* Ca4GeSi3N8 (P-4): ML-r2SCAN modulus of elasticity in shear 73 GPa